ML-r²SCAN+rVV10 shifted to the HSE06 gap predicts that C₄H₄CaO₆ (C2/c) has a static refractive index n(0) of 1.62. ML-r²SCAN+rVV10 shifted to the HSE06 gap predicts that Ba₄SnS₅ (I4) has a static refractive index n(0) of 2.31. ML-r²SCAN+rVV10 shifted to the HSE06 gap gives C20H14Ba4I2N4O2 (P-1) a static refractive index n(0) of 1.86. ML-r²SCAN shifted to the HSE06 gap predicts that CaAl₂Si₆O₁₆ (P1) has a static refractive index n(0) of 1.501. ML-r²SCAN+U shifted to the HSE06 gap predicts that Mn₃Fe₄Cu₅S₃O₁₆F₈ (Cc) has a static refractive index n(0) of 1.86. ML-r²SCAN+rVV10 shifted to the HSE06 gap predicts that K₂SrNpS₄ (P2/m) has a static refractive index n(0) of 2.10. ML-r²SCAN+rVV10 shifted to the HSE06 gap gives C10H17P7O2 (P-1) a static refractive index n(0) of 1.84. ML-r²SCAN shifted to the HSE06 gap predicts that NaAl₇O₂N₆ (P2/m) has a static refractive index n(0) of 1.87.